Estimated by a model fitted to DFT

ML-HSE06 run on rutile germanium oxide in P42/mnm, Ga-Sr pair (Ga_Ge–Sr_Ge) finished: E_bind (energy released on pairing) for (Ga_Ge-Sr_Ge)′ formed from Ga_Ge′ + Sr_Ge^× = 0.42 eV
surrogate HSE06 run on HfZrO4 in Pc, Br on O's site next to Cd on Hf's site, an ordered alloy finished: E_bind (energy released on pairing) for (Br_O-Cd_Hf)′ formed from Br_O^• + Cd_Hf′′ = 1.12 eV
ML-predicted r2SCAN run on 4H-carborundum in P63mc, Sc_i diffusion, 3+ charge state finished: migration barrier = 2.58 eV
ML-HSE06 run on alpha-aluminium oxide in R-3c, Hf-Li pair (Hf_Al–Li_i) finished: E_bind (energy released on pairing) for (Hf_Al-Li_i)′′ formed from Hf_Al′ + Li_i′ = 1.78 eV
estimated HSE06 run on β-gallia, Cl-Li pair (Cl_i–Li_i) finished: E_bind (energy released on pairing) for EF = Ev + Eg/2 = -0.08 eV
ML-predicted HSE06 run on polar orthorhombic hafnium dioxide in Pca21, Re-Co pair (Re_Hf–Co_i) (remark: shallow levels aren't counted) finished: (0/-) defect level below the bottom of the conduction band = 1.56 eV
ML-HSE06 run on α-quartz SiO2 in P3221, Ca on Si's site next to interstitial O finished: E_bind (energy released on pairing) for (Ca_Si-O_i)^•• formed from Ca_Si^• + O_i^• = 2.6 eV
ML-HSE06 run on wurtzite GaN in P63mc, Ca on Ga's site next to Zr on Ga's site finished: E_bind (energy released on pairing) for EF = Ev + Eg/2 = 0.56 eV
ML-HSE06 run on tungstenite (tungsten(IV) sulfide) in P63/mmc, B-H pair (B_W–H_i) (remark: shallow levels aren't counted) finished: (-/2-) defect level above the top of the valence band = 0.67 eV
ML-predicted HSE06 run on hafnium(IV) silicate in I41/amd, Ge-Ta pair (Ge_Hf–Ta_Hf) (remark: shallow levels aren't counted) finished: (3-/5-) defect level above the top of the valence band = 7.13 eV
ML-HSE06 run on zinc monoxide, Na-P pair (Na_Zn–P_O) finished: E_bind (energy released on pairing) for (Na_Zn-P_O)^•••• formed from Na_Zn′ + P_O^••• + 2 h⁺ = 4.16 eV
ML-estimated HSE06 run on zinc telluride, As_i diffusion, neutral charge state finished: migration barrier = 0.4 eV
estimated HSE06 run on sinoite (disilicon dinitride oxide), vacancy-K pair (V_O–K_i) finished: E_bind (energy released on pairing) for (V_O-K_i)′ formed from V_O^× + K_i′ = 2.35 eV
ML-r2SCAN run on gallium(III) antimonide, Hf_i diffusion, 4+ charge state finished: migration barrier = 1.7 eV
ML-estimated HSE06 run on germanium, C-Cl pair (C_Ge–Cl_i) finished: E_bind (energy released on pairing) for EF = Ev + Eg/2 = 0.5 eV
surrogate HSE06 run on α-calcium difluoride, K-Si pair (K_Ca–Si_F) (remark: shallow levels aren't counted) finished: (2-/3-) defect level above the top of the valence band = 7.23 eV
ML-HSE06 run on zinc blende boron monoarsenide in F-43m, Cr_i diffusion, neutral charge state finished: migration barrier = 2.31 eV
estimated r2SCAN run on C in Fd-3m, Al migration by the interstitial mechanism, diamond-cubic, charge -1 finished: migration barrier = 2.64 eV
estimated HSE06 run on indium gallium zinc oxide in P2/m, As-vacancy pair (As_In–V_Ga), chemically ordered alloy finished: E_bind (energy released on pairing) for (As_In-V_Ga)^× formed from As_In^•• + V_Ga′′ = 1.69 eV
surrogate HSE06 run on cubic yttrium(III) oxide, Zn-C pair (Zn_Y–C_i) finished: E_bind (energy released on pairing) for (Zn_Y-C_i)′′′ formed from Zn_Y′ + C_i′′ = 0.17 eV
estimated HSE06 run on zinc blende ZnS in F-43m, Zr-Cr pair (Zr_Zn–Cr_i) finished: E_bind (energy released on pairing) for (Zr_Zn-Cr_i)^• formed from Zr_Zn^• + Cr_i^× = 0.83 eV
ML-predicted HSE06 run on wurtzite AlN in P63mc, Ta on Al's site next to Ti on Al's site finished: E_bind (energy released on pairing) for (Ta_Al-Ti_Al)^• formed from Ta_Al^• + Ti_Al^× = 0.63 eV
ML-predicted HSE06 run on bixbyite scandium(III) oxide in Ia-3, S_i diffusion, 2+ charge state finished: migration barrier = 1.78 eV
ML-r2SCAN run on ordered zinc blende SiGe in F-43m, Ta_i diffusion, 1- charge state finished: migration barrier = 2.01 eV
ML-HSE06 run on indium monophosphide, La-Sc pair (La_In–Sc_In) finished: E_bind (energy released on pairing) for n-type limit, EF = Ec = 0.02 eV
estimated HSE06 run on rutile SnO2 in P42/mnm, Nb on Sn's site next to W on Sn's site (remark: shallow levels aren't counted) finished: (2+/+) defect level above the top of the valence band = 2.31 eV
ML-estimated HSE06 run on monoclinic zirconium oxide, Ba-W pair (Ba_Zr–W_Zr) finished: E_bind (energy released on pairing) for (Ba_Zr-W_Zr)′ formed from Ba_Zr′′ + W_Zr^• = 0.7 eV
estimated HSE06 run on zinc-blende AlAs in F-43m, C on Al's site next to In on Al's site (remark: shallow levels aren't counted) finished: (+/0) defect level above the top of the valence band = 1.6 eV
estimated HSE06 run on boron nitride in F-43m, C-Cl pair (C_B–Cl_i) finished: E_bind (energy released on pairing) for (C_B-Cl_i)^•• formed from C_B^• + Cl_i^• = -0.21 eV
ML-HSE06 run on zinc monoselenide, Li-Si pair (Li_Zn–Si_Zn) (remark: shallow levels aren't counted) finished: (+/-) defect level above the top of the valence band = 2.36 eV
ML-estimated HSE06 run on beta-Si3N4 in P63/m, Ba on Si's site next to Ta on Si's site finished: E_bind (energy released on pairing) for neutral defects = 3.28 eV
surrogate HSE06 run on elemental silicon, Fe-Ni pair (Fe_i–Ni_i) finished: E_bind (energy released on pairing) for (Fe_i-Ni_i)^× formed from Fe_i^× + Ni_i^× = 0.18 eV